Source of all values: a machine-learned model estimating the named method's output, not calculations or measurements. Some random noise has been added.

In the case of CuAu(101) deposited over 7.4 atoms/nm² of Zr on CrB-type TaB(111) (remark: this method has passed no lab check, and failed one on pairs that react), the work of adhesion (energy per area to part the interface into relaxed surfaces, leaving the impurity where the energy is lower) from ML-predicted r2SCAN+rVV10 is 3.6 J/m².
Estimated total binding energy for a dopant-vacancy complex of composition Sb4V in Ge (Fd-3m) (remark: all defects neutral) (ML-predicted HSE06): about 6.3 eV.
In this work, the work of separation after relaxation for Rh(111) in contact with LaAlO3(10-10) (rhombohedral perovskite structure) across an interface containing N at a coverage of 0.46 ML (remark: this method failed a lab check: a work of adhesion's change between two substrates) at the ML-predicted r2SCAN+rVV10 level is about 1.1 J/m2.
The ML-predicted HSE06 prediction for the neutral-state binding energy of As on the Ge sublattice paired with one S atom in an interstitial position at nearest-neighbour distance in Ge (Fd-3m) is about 0.7 eV.
When an interface between Pd2Ge and Ge(111) containing the Li_i defect (remark: an idealized interface) is treated with ML-predicted r2SCAN, the segregation energy per dopant atom is about -1.19 eV.
Entry for the B-on-Si substitution sitting between the Ti3Rh5 (relaxed from COD 1523696) film and the SiGe(110) surface (remark: an idealized interface): ML-predicted r2SCAN energy of segregation (dopant at the optimal interface site minus dopant in the semiconductor) = 0.2 eV.
Estimated pair binding energy (neutral charge states, negative if unbound) for the nearest-neighbour pair of an extra Pd atom on the monolayer and an adsorbed Ta atom in monolayer MoSe2 (ML-predicted HSE06): 2.1 eV.
The predicted interstitial trapping energy (energy before capture minus energy after, neutral charge states throughout) for interstitial Mo trapped by a monovacancy with one Al substituted in its first shell in silicon, using ML-predicted HSE06, is 2.9 eV.
Note that the ML-predicted HSE06 defect-defect binding energy for interstitial O with the N-on-O substitution as its nearest neighbour in wurtzite BeO (remark: all defects neutral) is 2.4 eV.
For an interface holding N at 3.9 atoms per nm² between Cu(111) and In2O3(01-12) (corundum structure) (remark: this method failed a lab check: a work of adhesion's change between two substrates), we find the ML-predicted r2SCAN+rVV10 relaxed film-substrate work of separation to be 1.16 J/m2.
If ML-predicted r2SCAN is used for Hf at an interstitial site at the plane of contact between ScPt3 (relaxed from COD 1523300) and Si(001) (remark: an idealized interface), the resulting segregation energy (final minus initial energy as the dopant leaves the semiconductor interior for the best interface site) is -3.37 eV.
